compound & symmetry & theory & reflectance at a wavelength of 633 nm [%] \\
\hline
ZrMnFeSb & F-43m & ML-DFT (r2SCAN) & 48.6 \\
TiNbWIr & F-43m & ML-DFT (r2SCAN) & 65.0 \\
BaMg2Al2InCu3 & P-3m1 & ML-DFT (r2SCAN) & 59.6 \\
Al3ZnGa4Pt3Rh & R3 & ML-DFT (r2SCAN) & 50.3 \\
La2Ta3Al8Sn4 & P-3 & ML-DFT (r2SCAN) & 55.0 \\
PaTi3Sn3TeAs4 & R3m & ML-DFT (r2SCAN) & 50.0 \\
Nb5MnSb2 & P-4m2 & ML-DFT (r2SCAN) & 57.7 \\
Y2NiAl6P4 & R-3m & ML-DFT (r2SCAN) & 39.3 \\
MgMnGaPd6Au2 & Cc & ML-DFT (r2SCAN) & 60.1 \\
AgZrPt2 & P4/mmm & ML-DFT (r2SCAN) & 52.9 \\
Mg3Al32V9Fe4 & R3m & ML-DFT (r2SCAN) & 55.9 \\
Sr2Au4Al5 & Fmmm & ML-DFT (r2SCAN) & 60.3 \\
Nb2Sc3Si & R-3m & ML-DFT (r2SCAN) & 57.3 \\
Zn4Rh7Al & P-3m1 & ML-DFT (r2SCAN) & 57.3 \\
Th6TiGe & I4/mmm & ML-DFT (r2SCAN) & 70.7 \\
Sr5Fe4 & C2/m & ML-DFT (r2SCAN) & 47.5 \\
La3Cu2Ga7 & Cmmm & ML-DFT (r2SCAN) & 59.6 \\
Sc3Ni4As4 & Immm & ML-DFT (r2SCAN) & 48.1 \\
Y2Cu4SnGe3 & P-4m2 & ML-DFT (r2SCAN) & 52.9 \\
Mn2O2Se & I4/mmm & ML-DFT (r2SCAN) & 69.8 \\
Hf2CuSi2 & C2/m & ML-DFT (r2SCAN) & 50.1 \\
LaIr2Zn5 & Immm & ML-DFT (r2SCAN) & 63.8 \\
Zn4MgRh2Ga & R-3m & ML-DFT (r2SCAN) & 53.1 \\
Y2Rh5Sn2 & P4/mmm & ML-DFT (r2SCAN) & 60.2 \\
ScGa7Cu8Ir8Pt4 & R3m & ML-DFT (r2SCAN) & 57.0 \\
CaAuNiB2 & I-4m2 & ML-DFT (r2SCAN) & 51.0 \\
ZrCo4Fe & F-43m & ML-DFT (r2SCAN) & 60.7 \\
NdAuPt & P63mc & ML-DFT (r2SCAN) & 47.3 \\
Zr8Rh3Zn & Pm-3m & ML-DFT (r2SCAN) & 60.0 \\
Ag7Si & P-1 & ML-DFT (r2SCAN) & 76.7 \\
Mg5Co6Ir15Pd10 & Pc & ML-DFT (r2SCAN) & 68.0 \\
Mg13Ga2 & P-1 & ML-DFT (r2SCAN) & 86.7 \\